Cs2LiBi (Cmcm)
functional: ML-HSE06
estimated band-gap energy: 1.00 eV